ML estimates for known or invented materials (not simulated directly).

With ML-r2SCAN+rVV10, we obtain for a-Hf0.86B0.14O1.93 (remark: a learned potential made the glass) a formation energy of -3.59 eV/atom.

With ML-r2SCAN+rVV10, we obtain for a-Si0.91Sr0.06B0.03O1.925 (remark: a learned potential made the glass) a formation energy of -2.98 eV/atom.

Calculations on a-Pb18S75Se7 with ML-r2SCAN+rVV10 (remark: a learned potential made the glass) yield a formation energy of -0.03 eV/atom.

Calculations on a-Si0.54Mg0.32Na0.14O1.47 with ML-r2SCAN+rVV10 (remark: a learned potential made the glass) yield a formation energy of -2.92 eV/atom.

Calculations on a-As34Ge33P9Te24 with ML-r2SCAN+rVV10 (remark: a learned potential made the glass) yield a formation energy of 0.11 eV/atom.

Calculations on a-Sb26Se44Si6Te24 with ML-r2SCAN+rVV10 (remark: a learned potential made the glass) yield a formation energy of -0.13 eV/atom.

Calculations on Ta68Zr32 metallic glass with ML-r²SCAN (remark: a learned potential made the glass) yield a formation energy of 0.19 eV/atom.

Calculations on a-Hf0.91Mg0.09OxNy (N/(N+O) = 0.05) with ML-r2SCAN+rVV10 (remark: a learned potential made the glass) yield a formation energy of -3.58 eV/atom.

Calculations on a-Hf0.83Si0.09Zr0.08O2 with ML-r2SCAN+rVV10 (remark: a learned potential made the glass) yield a formation energy of -3.66 eV/atom.

With ML-r2SCAN+rVV10, we obtain for a-Al0.52Si0.26Hf0.22O1.74 (remark: a learned potential made the glass) a formation energy of -3.25 eV/atom.

With ML-r2SCAN+rVV10, we obtain for amorphous As45Se33Te22 (remark: a learned potential made the glass) a formation energy of 0.04 eV/atom.

Calculations on a-Zn0.75Ga0.13Zr0.07Sn0.05O1.185 with ML-r2SCAN+rVV10 (remark: a learned potential made the glass) yield a formation energy of -1.82 eV/atom.

Calculations on a-Zr0.88Al0.12OxNy (N/(N+O) = 0.22) with ML-r2SCAN+rVV10 (remark: a learned potential made the glass) yield a formation energy of -3.14 eV/atom.

Calculations on a-H18Ta82 (mass density 2.341 g cm⁻³) with ML-r2SCAN+rVV10 (remark: a learned potential made the glass) yield a formation energy of 0.23 eV/atom.

Calculations on a-In0.41Sn0.39Si0.17Ge0.03O1.795 with ML-r2SCAN+rVV10 (remark: a learned potential made the glass) yield a formation energy of -1.97 eV/atom.

With ML-r2SCAN+rVV10, we obtain for a-Hf0.71Ta0.23Te0.06O2.115 (remark: a learned potential made the glass) a formation energy of -3.41 eV/atom.

Calculations on a-Si0.65H0.35 (mass density 2.306 g cm⁻³) with ML-r2SCAN+rVV10 (remark: a learned potential made the glass) yield a formation energy of 0.25 eV/atom.

With ML-r2SCAN+rVV10, we obtain for amorphous Cr53N27P20 oxide (remark: a learned potential made the glass) a formation energy of -1.89 eV/atom.

With ML-r2SCAN+rVV10, we obtain for a-Hf0.5Y0.5OxNy (N/(N+O) = 0.4) (remark: a learned potential made the glass) a formation energy of -2.94 eV/atom.

With ML-r2SCAN+rVV10, we obtain for a-Hf0.75Sc0.2Si0.05O1.9 (remark: a learned potential made the glass) a formation energy of -3.72 eV/atom.

Calculations on a-As54Ge24Te22 with ML-r2SCAN+rVV10 (remark: a learned potential made the glass) yield a formation energy of 0.10 eV/atom.

Calculations on a-Fe17Ge72Hf11 (mass density 2.216 g cm⁻³) with ML-r2SCAN+rVV10 (remark: a learned potential made the glass) yield a formation energy of 0.14 eV/atom.

With ML-r2SCAN+rVV10, we obtain for melt-quenched amorphous 28.7La$_2$O$_3$–27.9Al$_2$O$_3$–36.1TiO$_2$–7.4B$_2$O$_3$ (mol%) (remark: a learned potential made the glass) a formation energy of -3.41 eV/atom.

With ML-r2SCAN+rVV10, we obtain for amorphous Al51Co41B8 oxide (remark: a learned potential made the glass) a formation energy of -2.61 eV/atom.